Throughout this document, values are a machine-learned model's estimates of what the named functional would produce, not calculations or measurements. Some random noise has been added.

The ML-hybrid DFT (HSE06) value of the neutral complex binding energy for a vacant S site in 1L-WS2 after capturing an added vanadium atom on top of the layer is 3.4 eV.
ML-hybrid DFT (HSE06) predicts the interstitial binding energy (relative to the existing neutral cluster and a distant neutral interstitial, positive if bound) for a single H interstitial attached to the vacancy-dopant cluster B2V in silicon-I to be 2.8 eV.
In ML-DFT (r2SCAN), the segregation energy (minimum dopant energy over interface sites minus its energy within the semiconductor) associated with interstitial Ni at the interface of Os on Si (001) (remark: an idealized interface) is about -1.6 eV.
ML-r2SCAN+rVV10 | the CuAu (101)/Ti-ended TiB2 (0001) (aluminium diboride structure) interface with 12.6 atoms/nm² of C (remark: this method has passed no lab check, and failed one on pairs that react) | work of separation after relaxation | 2.4 J m-2
Here the segregation energy per dopant atom for NbAu2 on Si (001) with interstitial Ta at the interface (remark: an idealized interface) is given by ML-DFT (r2SCAN) as -2.8 eV.
The ML-hybrid DFT (HSE06) result for the pairing energy for neutral pair from neutral constituents (positive means attraction) of Ta on Ga's site next to interstitial B in zinc-blende GaSb (F-43m) is 2.3 eV.
In the ML-DFT (r2SCAN) description of Na (110) on N-ended TaN (11-21) (ε-TaN structure) with 12.4 atoms of S per square nanometre trapped beneath the film (remark: not checked against measurements), the relaxed work of adhesion is about 0.7 J m-2.
In ML-DFT (r2SCAN), the interfacial dopant segregation energy associated with one Ga atom in place of a host Si atom placed at the Gd3Si5 (AlB2 type with ordered vacancies)-on-SiGe (001) interface (remark: an idealized interface) is -0.8 eV.
Based on ML-r2SCAN+rVV10, the interfacial work of separation (both surfaces relaxed, impurity retained by the one that binds it more strongly) for the Pb (001)/RuSi (110) (caesium chloride structure) stack with B at 1.33 monolayer coverage between the layers (remark: this method has passed no lab check, and failed one on pairs that react) is estimated at about 1.3 J m-2.
Question: For a single Al interstitial at the buried interface of VGe2-covered Si (111) (remark: an idealized interface), what is the interfacial segregation energy in ML-DFT (r2SCAN)? Answer: -3.2 eV.
